At the ML-DFT-r2SCAN level, La3BaAsO7 (P63, No. 173) (remark: without LO-TO splitting) shows a highest optical phonon frequency at Γ of 712 cm^-1.

At the ML-r2SCAN+U level, MgSiGe2O9 (Cc, No. 9) (remark: without LO-TO splitting) shows a highest optical phonon frequency at Γ of 1178 cm^-1.

According to ML-DFT-r2SCAN, SbSAt (Pnma, No. 62) (remark: without LO-TO splitting) has a highest optical phonon frequency at Γ of 308 cm^-1.

At the ML-DFT-r2SCAN level, Cu3As2O8 (Pmma, No. 51) (remark: without LO-TO splitting) shows a highest optical phonon frequency at Γ of 867 cm^-1.